Estimates from a network trained on simulations for real and hypothetical materials:

According to ML-r2SCAN, Si2 Te2 Y5 (Cmce) has a predicted band gap of 0.00 eV.
At the ML-r2SCAN level, Fe3 Si4 Sr2 (Cmcm) shows a predicted band gap of 0.00 eV.